Rough figures, taken from calculations and perturbed at random

approximate HSE06 run on fluorite calcium difluoride, vacancy–Y complex (V_{Ca}–Y_{Ca}) finished: binding energy (positive if they attract) (Fermi level at mid-gap) = 1.34 eV
approximate HSE06 run on indium monophosphide, N–Mg complex (N_{P}–Mg_{In}) finished: binding energy (positive if they attract) (between neutral defects) = 0.6 eV
approximate HSE06 run on gallium monophosphide, H–Zn complex (Hᵢ–Zn_{Ga}) finished: binding energy (positive if they attract) (Zn_Ga(-1) + H_i(-1) → Zn_Ga–H_i(-2)) = -0.62 eV
approximate HSE06 run on c-indium sesquioxide, F–F complex (Fᵢ–Fᵢ) (remark: F_i–F_i(0) can rearrange into a lower defect; F_i–F_i can rearrange into a lower defect; F_i can rearrange into a lower defect) finished: binding energy (positive if they attract) (between neutral defects) = -0.06 eV
approximate HSE06 run on monoclinic ZrO2 (space group P21/c), C on O's site next to N on O's site (remark: the host may rearrange around C_O(+4); a level of C_O–N_O may be missing) finished: binding energy (positive if they attract) (C_O(+4) + N_O(-1) → C_O–N_O(+3)) = 3.19 eV
approximate HSE06 run on monoclinic gallia, Si–Ca complex (Si_{Ga}–Ca_{Ga}) finished: binding energy (positive if they attract) (between neutral defects) = 4.57 eV
approximate HSE06 run on hexagonal boron nitride, C–Al complex (C_{B}–Al_{B}) (remark: some electrons of Al_B–C_B(-2) may be the host's own; the host may rearrange around Al_B–C_B(-2); some electrons of Al_B(-2) may be the host's own) finished: binding energy (positive if they attract) (Al_B(-2) + C_B(0) → Al_B–C_B(-2)) = 0.28 eV
approximate HSE06 run on α-quartz SiO2 (space group P3221), P on Si's site next to a vacancy of O (remark: P_Si–v_O(+3) may not be converged) finished: binding energy (positive if they attract) (P_Si(+1) + v_O(+2) → P_Si–v_O(+3)) = -2.41 eV
approximate HSE06 run on m-hafnium dioxide, N–Ca complex (N_{O}–Ca_{Hf}) (remark: the host may rearrange around N_O(+3)) finished: binding energy (positive if they attract) (Ca_Hf(-2) + N_O(+3) → Ca_Hf–N_O(+1)) = 2.45 eV
approximate HSE06 run on gallium mononitride, Si–B complex (Si_{Ga}–B_{Ga}) finished: binding energy (positive if they attract) (B_Ga(0) + Si_Ga(+1) → B_Ga–Si_Ga(+1)) = 0.08 eV
approximate HSE06 run on zinc-blende GeSi, P–P complex (P_{Ge}–P_{Ge}), an ordered alloy (remark: P_Ge–P_Ge can rearrange into a lower defect) finished: binding energy (positive if they attract) (P_Ge(+1) + P_Ge(+1) + e⁻ → P_Ge–P_Ge(+1)) = -0.3 eV
approximate HSE06 run on hafnium zirconate (space group Pc), W–Sc complex (W_{Hf}–Sc_{Hf}), an ordered alloy finished: binding energy (positive if they attract) (Sc_Hf(-1) + W_Hf(+1) → Sc_Hf–W_Hf(0)) = 0.35 eV
approximate HSE06 run on elemental silicon, H–Pt complex (Hᵢ–Pt_{Si}) finished: binding energy (positive if they attract) (Fermi level at the conduction band's bottom) = 1.41 eV
approximate HSE06 run on β-trisilicon tetranitride, vacancy–C complex (V_{N}–C_{Si}) (remark: C_Si–v_N can rearrange into a lower defect) finished: binding energy (positive if they attract) (C_Si(0) + v_N(+1) → C_Si–v_N(+1)) = 2.89 eV
approximate HSE06 run on gallium monoarsenide, Se–Cu complex (Se_{As}–Cu_{Ga}) finished: binding energy (positive if they attract) (between neutral defects) = 2.18 eV
approximate HSE06 run on aluminium nitride, Mg–Mg complex (Mg_{Al}–Mg_{Al}) finished: binding energy (positive if they attract) (Mg_Al(0) + Mg_Al(0) + h⁺ → Mg_Al–Mg_Al(+1)) = 0.22 eV
approximate HSE06 run on sinoite (disilicon dinitride oxide), vacancy–Al complex (V_{N}–Al_{Si}) (remark: Al_Si–v_N can rearrange into a lower defect; v_N can rearrange into a lower defect) finished: binding energy (positive if they attract) (Al_Si(-1) + v_N(-1) → Al_Si–v_N(-2)) = -0.36 eV
approximate HSE06 run on hexagonal germanium oxide, H–vacancy complex (Hᵢ–V_{O}) finished: binding energy (positive if they attract) (v_O(0) + H_i(+1) → v_O–H_i(+1)) = 0.09 eV
approximate HSE06 run on 4H-carborundum, Mg–Cl complex (Mg_{Si}–Cl_{C}) finished: binding energy (positive if they attract) (Cl_C(+3) + Mg_Si(-2) → Cl_C–Mg_Si(+1)) = 4.01 eV
approximate HSE06 run on theta-aluminium oxide, oxygen divacancy (V_{O}–V_{O}) finished: binding energy (positive if they attract) (between neutral defects) = 0.17 eV
approximate HSE06 run on cubic BAs (space group F-43m), As on B's site next to Si on B's site finished: binding energy (positive if they attract) (As_B(0) + Si_B(+1) + 2 e⁻ → As_B–Si_B(-1)) = 0.71 eV
approximate HSE06 run on CuAu-I ordered As₂GaIn (space group P-4m2), vacancy–Si complex (V_{As}–Si_{Ga}), an ordered alloy finished: binding energy (positive if they attract) (Si_Ga(+1) + v_As(+1) + 2 e⁻ → Si_Ga–v_As(0)) = 0.42 eV
approximate HSE06 run on hexagonal lanthanum(III) oxide, oxygen–lanthanum divacancy (V_{O}–V_{La}) (remark: v_La–v_O(-5) may not be converged) finished: binding energy (positive if they attract) (v_La(-3) + v_O(-2) → v_La–v_O(-5)) = -0.62 eV
approximate HSE06 run on zircon-type hafnium(IV) silicate, vacancy–F complex (V_{O}–F_{O}) (remark: the host may rearrange around F_O(-1)) finished: binding energy (positive if they attract) (F_O(-1) + v_O(0) → F_O–v_O(-1)) = -0.1 eV